Machine-learning estimates, not calculations

Formula & Theory & Remark & Result \\
\hline
In (001)/Ca$_{2}$PI (0001) interface & ML-r2SCAN+rVV10 & this method failed a lab check: work of separation & separation work 0.21 J m-2 \\
Sb$_{2}$S$_{3}$ (100)/RbSmO$_{2}$ (10$\bar{1}$4) interface & ML-r2SCAN+rVV10 & - & separation work 0.47 J m-2 \\
Ca (001)/PbO (001) (litharge structure) interface & ML-r2SCAN+rVV10 & this method failed a lab check: a work of adhesion's change between two substrates & ideal work of separation (W$_{sep}$) 0.46 J m-2 \\
NbGa$_{3}$ (101)/PbI$_{2}$ (0001) [4H polytype] interface & ML-r2SCAN+rVV10 & this method failed a lab check: work of separation & separation work 0.5 J m-2 \\